Surrogate-model predictions for real and hypothetical materials (not simulated directly):

ML-DFT-r2SCAN run on orthorhombic Ti6RuZn5 (space group #65) finished: bulk modulus = 136 GPa